Cu3S2Sb5 in I-43m
functional: ML-r2SCAN+rVV10
formation energy: -0.04 eV/atom